Estimated by a model fitted to DFT

We ran ML-r²SCAN+rVV10 on hexagonal AlN (0001)A on top of cubic Cs2GeF6 (111) and found that its work of separation (WoS) is 1 J/m². We ran ML-r²SCAN+rVV10 on orthorhombic Ca2Sn (001) on top of rhombohedral NaYS2 (0001) and found that its work of separation (WoS) is 0.6 J/m². When cubic ThN (111) on top of cubic Cr3Si (100) is calculated with ML-r²SCAN+rVV10, the work of separation (WoS) is 3.8 J/m². We ran ML-r²SCAN+rVV10 on cubic HfO2 (111) on top of hexagonal MnTe (0001) and found that its work of separation (WoS) is 0.3 J/m². When tetragonal TeO2 (101) on top of orthorhombic Ca2Si (100) is calculated with ML-r²SCAN+rVV10, the work of separation (WoS) is 2.6 J/m². We ran ML-r²SCAN+rVV10 on hexagonal MoTe2 (0001) on top of orthorhombic La4O4Se3 (110) and found that its work of separation (WoS) is 0.4 J/m². We ran ML-r²SCAN+rVV10 on Fm-3m VN(100) on Pm-3m Sc3InN(100) and found that its work of separation (WoS) is 2.6 J/m². When cubic Rh2P (111) on top of rhombohedral NiTiO3 (0001) is calculated with ML-r²SCAN+rVV10 (remark: this method failed a lab check: work of separation), the work of separation (WoS) is 1.3 J/m².